Approximate values from a learned model for possibly hypothetical materials (not first-principles results).

ML-r2SCAN+rVV10 run on C₂₁H₃₀AuF₆Bi [R3] finished: hole effective mass mp* = 6.0 m₀
ML-r²SCAN run on Zr [P63/mmc], dilute Sb solute finished: dissolution energy from the elemental solute = -1.50 eV
ML-r2SCAN+rVV10 with HSE06 band edges run on Fm-3m RbH(100) on Pa-3 PtP2(110) finished: valence-band offset (film minus the substrate) = -0.65 eV
an ML model of a dielectric-dependent hybrid with spin–orbit coupling run on AgNbO₃/BiAl₀.₇₅Ga₀.₂₅O₃ heterostructure, (001) orientation, at the in-plane lattice constant of NaSbO₃ (remark: this method failed a lab check) finished: valence-band offset (first layer minus the second layer) = 0.23 eV
ML-r²SCAN run on Ir3Pd [Immm], (31-1) surface finished: vacuum work function = 5.41 eV
ML-r²SCAN run on CdCa₃SrO₅ [R3m], (Ca_Cd + Cd_Ca) defect complex, charge: 0 finished: formation energy of a close antisite pair = -0.17 eV
ML-r2SCAN and HSE06 run on potassium hexafluorotechnetate(IV) [P-3m1] finished: high-frequency dielectric constant = 2.23
ML-r2SCAN+rVV10 run on C₁₂H₁₂Cl₄Ge₂O₄ [P222₁] finished: CBM effective mass = 4.2 m₀
ML-r²SCAN run on terbium(III) sulfide [P2₁/m], (30-1) face (remark: 4f levels left out) finished: VBM depth below vacuum = 6.33 eV
ML-r²SCAN run on Cd₂PdLa [Cmcm] finished: bulk modulus = 73 GPa
ML-RPBE run on BiTiRh₂ [I4/mmm], (112) face finished: CO adsorption energy (RPBE) = -1.24 eV
ML-r²SCAN run on amorphous (SiO₂)₀.₇₁₈(Al₂O₃)₀.₂₄₄(Ta₂O₅)₀.₀₃₈ (remark: a learned potential made the glass) finished: ΔEf = -2.97 eV per atom
ML-r2SCAN+rVV10 run on amorphous In₆Ge₆Si₄₄Te₄₄ (remark: a learned potential made the glass) finished: mass density (ρ) = 4.36 g cm⁻³
ML-r²SCAN run on amorphous In37Sn37Ga26 oxide (remark: a learned potential made the glass) finished: static k value = 14.6
ML-r²SCAN run on Fe₂Cr [Fmmm] finished: ωp = 3.89 eV
ML-r²SCAN run on W₄Te₁₁SeO₄₈ [P-1], (1-10) face finished: E_surf = 1.19 J m-2
ML-DD-RSH-CAM run on barium fluoride [Pnma], substitutional yttrium on the barium site (YBa) (remark: further charges may be stable) finished: (−/0) charge transition level above the VBM = 9.34 eV
ML-r2SCAN with HSE06 band edges run on ZnCdMg₂S₄ [I-42m], substitutional gold on the sulfur site (AuS) (remark: further charges may be stable) finished: (−/0) charge transition level above the VBM = 2.51 eV
ML-RPBE run on PbRhTb [P-62m], (10-10) face finished: DFT (RPBE) adsorption energy for H* = -0.47 eV
ML-r²SCAN run on Ti₃Si [Pm-3n] finished: average linear thermal expansion coefficient at room temperature = 8.5 ppm/K
ML-r2SCAN with HSE06 band edges run on W5Si3 on Si(110), with segregated In (remark: this method failed a lab check) finished: φBn = 0.55 eV
ML-r²SCAN run on Na₂CsCl₆ [Cmc2₁] finished: CBM effective mass = 11.8 m₀
ML-r2SCAN+rVV10 with HSE06 band edges run on Ti₃Al (0001) contact on cubic CdS (110) (remark: this method failed a lab check) finished: φBn = -0.16 eV
ML-r²SCAN run on Nd₂Co₃Si₅Mo₄ [R-3m] finished: bulk modulus = 172 GPa
ML-r²SCAN run on YSnF7 [P21/c] finished: high-frequency dielectric constant = 2.19
ML-r2SCAN+rVV10 run on antimony [R-3m], dilute limit of In doping finished: dissolution energy from the elemental solute = 0.12 eV
ML-r2SCAN+rVV10 with HSE06 band edges run on TaN (10-10) [P-62m] contact on ZnSiO₃ (110) (remark: this method failed a lab check) finished: φBn = 1.40 eV
ML-RPBE run on Ru₄MoSc₃ [I4/mmm], (100) face finished: DFT (RPBE) adsorption energy for H* = -0.94 eV
ML-r2SCAN with HSE06 band edges run on Zr3O3N2 [Cm], F on O's site (remark: further charges may be stable) finished: (0/+) charge transition level above the VBM = 3.73 eV
ML-r²SCAN run on Sn₃RbAs₃ [Pnma], temperature: 300 finished: isotopically pure average lattice thermal conductivity at room temperature (r2SCAN, BTE) = 1.37 W/mK
ML-HSE06 run on AgYCa₂S₄ [P2/m] finished: predicted energy gap = 2.20 eV
ML-r²SCAN run on VKTeO₅ [P2₁/c] finished: hole effective mass mp* = 5.0 m₀